Au and W on each other's sites in WAu2Ni4 (Immm) (charge: 0) was studied in ML-r²SCAN, where its site-exchange energy for two neighboring atoms equals 0.88 eV.
Within ML-r2SCAN+rVV10, Sc(0001) on an ε-TaN-structured TaN(101̄1) substrate (remark: this method failed a lab check) is found to have an interface separation energy of 4.06 J/m2.
Within ML-HSE06, LiSrZrVO6 (R3) is found to have a predicted band gap of 3.44 eV.
Within ML-r2SCAN+rVV10 with HSE06 band edges, R-3m KBiS2(10-14) on P-4m2 InGaAs2(001) [zincblende (100)] is found to have a VBM of KBiS₂ relative to InGaAs₂ of -1.61 eV.
Tl(0001) on WO3(−101) (monoclinic tungsten trioxide structure) was studied in ML-r2SCAN+rVV10 (remark: this method failed a lab check), where its interface separation energy equals 0.63 J/m2.
Within ML-r²SCAN, the Al–Pd antisite pair in TaPd₆Al (I4₁/a) (charge: 0) is found to have a site-exchange energy for two neighboring atoms of 1.27 eV.
the ordered MgTe₀.₅S₀.₅(110) surface (I4̄2d) (from the bulk band edges) was studied in ML-HSE06, where its IP equals 6.46 eV.
Within ML-HSE06 + SOC, the interface of In₀.₁₈₇₅Al₀.₈₁₂₅As with Al₀.₂₅Ga₀.₇₅As₀.₅Sb₀.₅ on a (001) GaAs substrate (remark: this method failed a lab check) is found to have a VBM of In₀.₁₈₇₅Al₀.₈₁₂₅As relative to Al₀.₂₅Ga₀.₇₅As₀.₅Sb₀.₅ of -0.93 eV.